Calculated results with some random noise added

An oxygen divacancy (V_{O}–V_{O}) in tetragonal HfSiO4 (hafnium orthosilicate) (No. 141) was studied in approximate HSE06, where its transition level below conduction band (-3/-4) equals -0.24 eV.
Sn on Hf's site next to interstitial F in monoclinic HfO2 (P21/c) was studied in approximate HSE06 (remark: Sn_Hf–F_i(+1) can rearrange into a lower defect; Sn_Hf–F_i(+1) is lower with its parts further apart; Sn_Hf–F_i can rearrange into a lower defect; F_i(+1) can rearrange into a lower defect; F_i can rearrange into a lower defect), where its binding energy (positive if they attract) (Sn_Hf(0) + F_i(+1) → Sn_Hf–F_i(+1)) equals -0.01 eV.
Ga-vacancy-assisted migration of Ga-site Ge in monoclinic Ga2O3 (gallia) (No. 12) (β-phase, 2- charge state) was studied in approximate r2SCAN, where its migration barrier (along [0 1 0]) equals 2.41 eV.
Migration of the F interstitial in ZnO (zinc(II) oxide) (1- charge state) was studied in approximate r2SCAN, where its migration barrier (within the (0 0 1) plane) equals 0.95 eV.
Within approximate HSE06, S on P's site next to a vacancy of In in zinc-blende InP (F-43m) (remark: S_P–v_In can rearrange into a lower defect; v_In can rearrange into a lower defect) is found to have a binding energy (positive if they attract) (S_P(+1) + v_In(-2) → S_P–v_In(-1)) of 1.61 eV.
A Mg–S defect pair (Mg_{Si}–S_{C}) in 4H-silicon carbide (No. 186) was studied in approximate HSE06, where its binding energy (positive if they attract) (between neutral defects) equals 5.43 eV.
Within approximate HSE06, Be on B's site next to Si on B's site in h-BN (P63/mmc) is found to have a binding energy (positive if they attract) (between neutral defects) of 3.53 eV.
A Sn–N defect pair (Sn_{Ga}–N_{i}) in GaN (gallium(III) nitride) was studied in approximate HSE06, where its transition level above valence band (+2/+1) equals 1.59 eV.
A C–S defect pair (C_{O}–S_{O}) in α-quartz silicon dioxide was studied in approximate HSE06, where its transition level above valence band (+1/0) equals 3.84 eV.
Within approximate HSE06, migration of the Ag interstitial in GaP (gallium(III) phosphide) (1+ charge state) is found to have a migration barrier (in all three dimensions) of 0.02 eV.
Within approximate HSE06, Au on Si's site next to interstitial F in diamond cubic Si (Fd-3m) is found to have a binding energy (positive if they attract) (Au_Si(0) + F_i(-1) → Au_Si–F_i(-1)) of 1.26 eV.
Within approximate HSE06, a N–Zn defect pair (N_{O}–Zn_{Al}) in α-aluminium oxide (No. 167) is found to have a binding energy (positive if they attract) (between neutral defects) of 1.8 eV.